## CuCr2Zn3P2O15 in Pnma
ML-r2SCAN meta-GGA results
m_h*: 9 m_0

## CrI2Br in C2/m
ML-r²SCAN+U+rVV10 results
m_h*: 1.2 m_0

## Nb4MnO12 in P1
ML-r²SCAN+U results
m_h*: 8 m_0

## RuAsTe in P21
an ML model of a calculation of effective masses (r²SCAN on HSE06's structure, without spin-orbit coupling) results
average effective mass of holes: 1.0 m_0

## Pu2PoSnSe4 in R3
ML-r²SCAN+rVV10 results
m_h*: 1.5 m_0

## SrMgAsF in P4/nmm
ML-r2SCAN meta-GGA results
m_h*: 0.8 m_0

## Ca2SnO4 in Pmc21
ML-r2SCAN meta-GGA results
m_h*: 6 m_0

## AgSb2F11 in Ibam
ML-r2SCAN meta-GGA results
m_h*: 17 m_0

## IrLaCuS4 in Imma
ML-r2SCAN meta-GGA results
m_h*: 1.6 m_0

## Ga2Cr2S7 in P1
ML-r²SCAN+rVV10 results
m_h*: 2.5 m_0

## zinc zirconate in Pnma
ML-r2SCAN meta-GGA results
m_h*: 2.1 m_0

## InC2 in I4/mmm
ML-r2SCAN meta-GGA results
m_h*: 0.6 m_0

## Zn2GeS2 in Imm2
ML-r2SCAN meta-GGA results
m_h*: 0.4 m_0

## GaIn3Zn8Sb6I10 in P-1
ML-r²SCAN, without spin-orbit coupling, averaged at 300 K, over all directions results
average effective mass of holes: 0.6 m_0

## InRaSiH in P3m1
ML-r2SCAN meta-GGA results
m_h*: 0.4 m_0

## CsGdS2 in R-3m
ML-r²SCAN+rVV10 results
m_h*: 1.1 m_0